| compound | space group | method | remark | result |
|---|---|---|---|---|
| PaYGe2O8 | I-4m2, No. 119 | ML-r2SCAN | - | estimated E_gap 3.50 eV |
| barium aluminum oxide BaAl2O4 | Fd-3m, No. 227 | ML-HSE06 | without LO-TO splitting | ω_max(Γ) 821 cm-1 |